Approximate values: calculated results with some random noise added.

This section concerns an O–S defect pair (O_i–S_O) in low quartz (silica), whose pair binding energy (EF = Ev + Eg/2, isolated defects minus complex) in approximate HSE06 is 2.83 eV.
The short answer is that the approximate HSE06 pair binding energy (n-type limit, EF = Ec, isolated defects minus complex) for a Se–Mg defect pair (Se_As–Mg_Ga) in cubic gallium arsenide is 0.21 eV.
In the approximate r2SCAN description of a F–Sb defect pair (F_i–Sb_Ge) in diamond-cubic germanium (Fd-3m), the pair binding energy (Sb_Ge^{•} + F_i′ -> (Sb_Ge-F_i)^{×}, isolated defects minus complex) is 0.41 eV.
Going by approximate r2SCAN, the pair binding energy (C_Al^{••} + Ca_Al^{•} -> (C_Al-Ca_Al)^{•••}, isolated defects minus complex) for a Ca–C defect pair (Ca_Al–C_Al) in alpha-alumina (R-3c) should be about 1.0 eV.
The pair binding energy (Ca_Y′ + Hf_Y^{×} -> (Ca_Y-Hf_Y)′, isolated defects minus complex) that approximate r2SCAN assigns to a Hf–Ca defect pair (Hf_Y–Ca_Y) in C-type yttrium oxide is 0.0 eV.
In approximate r2SCAN, the pair binding energy (V_O^{×} + V_O^{×} -> (V_O-V_O)^{×}, isolated defects minus complex) associated with an oxygen divacancy (V_O–V_O) in romarchite (tin monoxide) is about 0.48 eV.
In the approximate PBE0 description of a N–Ga defect pair (N_O–Ga_Al) in sapphire (alumina), the pair binding energy (Ga_Al^{×} + N_O^{×} -> (Ga_Al-N_O)^{×}, isolated defects minus complex) is 0.6 eV.
Evaluating the pair binding energy (Fermi level at the host's own trapped hole's level, isolated defects minus complex) for a Zn–Zn defect pair (Zn_In–Zn_In) in cubic indium oxide (remark: the host may rearrange around Zn_In–Zn_In(+2); the host may rearrange around Zn_In(+1)) with approximate HSE06 gives 1.03 eV.
Within approximate PBE0, the pair binding energy (N_O^{•} + Y_Hf′ -> (N_O-Y_Hf)^{×}, isolated defects minus complex) for an Y–N defect pair (Y_Hf–N_O) in monoclinic HZO (Pc, atomically ordered alloy) comes to about 0.2 eV.
Evaluating the pair binding energy (C_P′ + Mg_In′ + h⁺ -> (C_P-Mg_In)′, isolated defects minus complex) for C on P's site next to Mg on In's site in zinc-blende InP (F-43m) with approximate HSE06 gives -0.1 eV.
In approximate r2SCAN, the pair binding energy (Be_Ga′ + Zn_Ga′ -> (Be_Ga-Zn_Ga)′′, isolated defects minus complex) associated with a Zn–Be defect pair (Zn_Ga–Be_Ga) in zinc-blende gallium antimonide is about -0.36 eV.
The approximate HSE06 functional places the pair binding energy (Sc_Hf^{×} + Ta_Hf^{•} -> (Sc_Hf-Ta_Hf)^{•}, isolated defects minus complex) for a Ta–Sc defect pair (Ta_Hf–Sc_Hf) in monoclinic hafnium oxide (P2_1/c) at about -0.2 eV.
The table lists the approximate HSE06 pair binding energy (EF = Ev + Eg/2, isolated defects minus complex) for Al on Si's site next to P on Si's site in ZrSiO4 (I41/amd) as 0.03 eV.
For a vacancy–P defect pair (V_Si–P_Ge) in zinc-blende SiGe (atomically ordered alloy), the pair binding energy (P_Ge^{•} + V_Si′′′ -> (P_Ge-V_Si)′′, isolated defects minus complex) expected from approximate HSE06 is 1.6 eV.
In the case of an Y–La defect pair (Y_Hf–La_Hf) in hafnon (hafnium silicate), the pair binding energy (La_Hf^{×} + Y_Hf′ -> (La_Hf-Y_Hf)′, isolated defects minus complex) from approximate r2SCAN is about 0.10 eV.
Property: pair binding energy (Nb_Ti^{•} + V_O^{••} -> (Nb_Ti-V_O)^{•••}, isolated defects minus complex); system: Nb on Ti's site next to a vacancy of O in tetragonal SrTiO3 (I4/mcm) (remark: sensitive to the host's soft mode; the perfect host can distort, which the reference lacks); approximate r2SCAN value: about -0.6 eV.
Approximate HSE06 | a F–C defect pair (F_i–C_i) in 4H-silicon carbide | pair binding energy (n-type limit, EF = Ec, isolated defects minus complex) | 0.22 eV
